# Neural-network predictions (not simulated directly)

We ran ML-DFT (r2SCAN) on the neutral point defect V_Ca in intermetallic Ca2AuGa3 in #69 (Ca-rich conditions) and found that its formation energy is 3.09 eV.
When amorphous Si59Sr41 oxide is calculated with an ML model of a learned potential, the density is 3.30 g/cm³.